crystal & theory & remark & Schottky barrier to the conduction band [eV] \\
\hline
tin monosulfide monolayer on a ruthenium (0001) electrode & ML-r2SCAN+rVV10 with HSE06 band edges & this method failed a lab check & 0.8 \\
monolayer PbI2 on TiS2 & ML-r2SCAN+rVV10 with HSE06 band edges & this method failed a lab check & 1.7 \\
gallium selenide monolayer on a purple plague (111) electrode & ML-r2SCAN+rVV10 with HSE06 band edges & this method failed a lab check & 0.7 \\
bismuth oxybromide monolayer on a tin (101) electrode & ML-r2SCAN+rVV10 with HSE06 band edges & this method failed a lab check & -0.4 \\
α-In2Se3 monolayer (octahedral indium down) on a ruthenium (11-20) electrode & ML-r2SCAN+rVV10 with HSE06 band edges & this method failed a lab check & 0.0 \\
monolayer MoS2 on TaN(100) & ML-r2SCAN+rVV10 with HSE06 band edges & this method failed a lab check & 0.4 \\
monolayer GeSe on NbN(100) & ML-r2SCAN+rVV10 with HSE06 band edges & this method failed a lab check & 0.5 \\
platinum ditelluride monolayer on a gold (111) electrode & ML-r2SCAN+rVV10 with HSE06 band edges & this method failed a lab check & 0.7 \\
bismuth oxychloride monolayer on a nickel (100) electrode & ML-r2SCAN+rVV10 with HSE06 band edges & this method failed a lab check & -0.3 \\
germanium selenide monolayer on a HfSiS electrode & ML-r2SCAN+rVV10 with HSE06 band edges & this method failed a lab check & 1.4 \\
tin monoxide monolayer on an aluminum (110) electrode & ML-r2SCAN+rVV10 with HSE06 band edges & this method failed a lab check & 1.6 \\
monolayer WSSe (S side down) on NiSi2(110) & ML-r2SCAN+rVV10 with HSE06 band edges & this method failed a lab check & 0.9 \\
zirconium diselenide monolayer on an iridium ditelluride electrode & ML-r2SCAN+rVV10 with HSE06 band edges & this method failed a lab check & 0.3 \\
monolayer BiOI on Ag(111) & ML-r2SCAN+rVV10 with HSE06 band edges & this method failed a lab check & -0.6 \\
platinum diselenide monolayer on an osmium (10-10) electrode & ML-r2SCAN+rVV10 with HSE06 band edges & this method failed a lab check & 1.3 \\
bismuth telluride monolayer on a Td-MoTe2 electrode & ML-r2SCAN+rVV10 with HSE06 band edges & this method failed a lab check & -0.2 \\
MoSi2N4 monolayer on a zinc (0001) electrode & ML-r2SCAN+rVV10 with HSE06 band edges & this method failed a lab check & 0.3 \\
monolayer WSe2 on AuIn2(111) & ML-r2SCAN+rVV10 with HSE06 band edges & this method failed a lab check & 0.7 \\
monolayer MoSSe (Se side down) on Au(111) & ML-r2SCAN+rVV10 with HSE06 band edges & this method failed a lab check & 0.9 \\
monolayer MoTe2 on Pt(111) & ML-r2SCAN+rVV10 with HSE06 band edges & this method failed a lab check & 0.9 \\
monolayer PtSe2 on PdTe2 & ML-r2SCAN+rVV10 with HSE06 band edges & this method failed a lab check & 0.7 \\
bismuth selenide monolayer on a palladium ditelluride electrode & ML-r2SCAN+rVV10 with HSE06 band edges & this method failed a lab check & -0.6 \\
monolayer GaSe on TiC(100) & ML-r2SCAN+rVV10 with HSE06 band edges & this method failed a lab check & 1.0 \\
platinum diselenide monolayer on a gold (111) electrode & ML-r2SCAN+rVV10 with HSE06 band edges & this method failed a lab check & 0.8 \\